- SnZnN₂ (space group I4̄2d), oxygen atom occupying a nitrogen lattice site (ON): ML-r2SCAN with HSE06 band edges (remark: further charges may be stable) (0/-1) level relative to the valence band maximum 1.53 eV
- Pb4Te3S (space group R-3m), interstitial H: ML-r2SCAN+rVV10 with HSE06 band edges (remark: further charges may be stable) (0/-1) level relative to the valence band maximum 0.58 eV
- Ir₂GeO₄F₂ (space group Pnma), oxygen-on-fluorine antisite (OF): ML-HSE06 (remark: further charges may be stable) (0/-1) level relative to the valence band maximum 1.37 eV
- PbHgP₁₄ (space group Pnma), oxygen atom occupying a phosphorus lattice site (OP): ML-r2SCAN with HSE06 band edges (remark: further charges may be stable) (0/-1) level relative to the valence band maximum 1.35 eV
- AuZn₂YO₄ (space group P3̄m1), manganese atom occupying a zinc lattice site (MnZn): ML-HSE06 (remark: further charges may be stable) (0/-1) level relative to the valence band maximum 2.61 eV
- AlVS₄ (space group Amm2), sulfur-on-aluminum antisite (S_Al): ML-r2SCAN+rVV10 with HSE06 band edges (remark: further charges may be stable) (0/-1) level relative to the valence band maximum 0.93 eV
- Cu3GaAl2Se6 (space group C2), N on Se's site: ML-DD-RSH-CAM (remark: further charges may be stable) (0/-1) level relative to the valence band maximum 0.80 eV
- AsTe₂ (space group P2₁/c), oxygen atom occupying an arsenic lattice site (OAs): ML-HSE06 (remark: further charges may be stable) (0/-1) level relative to the valence band maximum 0.20 eV
- Ag₂CaSrP₂ (space group P6̄2m), silver vacancy (VAg): ML-r2SCAN with HSE06 band edges (remark: further charges may be stable) (0/-1) level relative to the valence band maximum 0.00 eV
- TiO₂ (space group Pbca), vanadium atom occupying a titanium lattice site: ML-r2SCAN with HSE06 band edges (remark: further charges may be stable) (0/-1) level relative to the valence band maximum 2.94 eV
- Ga₄YNaS₈ (space group Fddd), phosphorus atom occupying a sulfur lattice site (PS): ML-DD-RSH-CAM (remark: further charges may be stable) (0/-1) level relative to the valence band maximum 1.79 eV
- Zn2TeSe (space group I-42d), Sb on Se's site: ML-HSE06 (remark: further charges may be stable) (0/-1) level relative to the valence band maximum 0.62 eV
- Mg5Zn2O7 (space group Pmmn), W on Mg's site: ML-r2SCAN with HSE06 band edges (remark: further charges may be stable) (0/-1) level relative to the valence band maximum 4.41 eV
- NbCu₃Te₄ (space group P4̄3m), nitrogen atom occupying a tellurium lattice site (NTe): ML-r2SCAN+rVV10 with HSE06 band edges (remark: further charges may be stable) (0/-1) level relative to the valence band maximum 0.16 eV
- V₂Bi₄O₁₁ (space group P2/c), nitrogen atom occupying an oxygen lattice site (N_O): ML-HSE06 (remark: further charges may be stable) (0/-1) level relative to the valence band maximum 1.03 eV
- MgSnGd₂O₆ (space group R3̄), gadolinium vacancy (VGd): ML-r2SCAN with HSE06 band edges (remark: further charges may be stable) (0/-1) level relative to the valence band maximum 1.18 eV
- TiBa₃S₅ (space group I4/mcm), ruthenium atom occupying a titanium lattice site (RuTi): ML-HSE06 (remark: further charges may be stable) (0/-1) level relative to the valence band maximum 1.16 eV
- CdMg₅O₆ (space group C2/m), fluorine atom occupying an oxygen lattice site (FO): ML-HSE06 (remark: further charges may be stable) (0/-1) level relative to the valence band maximum 4.59 eV
- Se (space group P3121), P on Se's site: ML-HSE06 (remark: further charges may be stable) (0/-1) level relative to the valence band maximum 0.58 eV
- CdMgTeSe (space group R3m), lithium atom occupying a magnesium lattice site (LiMg): ML-DD-RSH-CAM (remark: further charges may be stable) (0/-1) level relative to the valence band maximum 0.10 eV
- Cd₄Te₂SeS (space group Pc), sulfur vacancy (VS): ML-r2SCAN+rVV10 with HSE06 band edges (remark: further charges may be stable) (0/-1) level relative to the valence band maximum 1.68 eV
- HfSrN₂ (space group R3̄m), carbon atom occupying a nitrogen lattice site (CN): ML-r2SCAN with HSE06 band edges (remark: further charges may be stable) (0/-1) level relative to the valence band maximum 0.59 eV
- MoFeO₂S₂ (space group P6̄m2), niobium atom occupying a molybdenum lattice site (NbMo): ML-r2SCAN+rVV10 with HSE06 band edges (remark: further charges may be stable) (0/-1) level relative to the valence band maximum 0.37 eV
- BiSc₄Y₃Sr₆O₁₉ (space group C2), magnesium atom occupying an yttrium lattice site (MgY): ML-HSE06 (remark: further charges may be stable) (0/-1) level relative to the valence band maximum 0.72 eV
- AlAgTe₂ (space group I4̄2d), aluminum-on-tellurium antisite (AlTe): ML-HSE06 (remark: further charges may be stable) (0/-1) level relative to the valence band maximum 1.04 eV
- ordered Ga₀.₅Al₀.₅Sb (space group R3m), chromium atom occupying an antimony lattice site (CrSb): ML-HSE06 (remark: further charges may be stable) (0/-1) level relative to the valence band maximum 0.30 eV
- GaLi₃F₆ (space group Pna2₁), lithium vacancy (VLi): ML-r2SCAN with HSE06 band edges (remark: further charges may be stable) (0/-1) level relative to the valence band maximum 2.50 eV
- PdN₂O₆ (space group P2₁/c), hafnium atom occupying a palladium lattice site (HfPd): ML-r2SCAN+rVV10 with HSE06 band edges (remark: further charges may be stable) (0/-1) level relative to the valence band maximum 2.82 eV
- Be2Si2As3P (space group C2), Al on Be's site: ML-DD-RSH-CAM (remark: further charges may be stable) (0/-1) level relative to the valence band maximum 1.94 eV
- AlSc₂Cu₃O₆ (space group R3̄c), aluminum vacancy (VAl): ML-HSE06 (remark: further charges may be stable) (0/-1) level relative to the valence band maximum 0.47 eV
- half-Heusler RuTaSb, lead atom occupying an antimony lattice site (PbSb): ML-r2SCAN with HSE06 band edges (remark: further charges may be stable) (0/-1) level relative to the valence band maximum 0.00 eV
- CdSi₄ (space group P4₁2₁2), aluminum atom occupying a silicon lattice site (AlSi): ML-r2SCAN with HSE06 band edges (remark: further charges may be stable) (0/-1) level relative to the valence band maximum 0.00 eV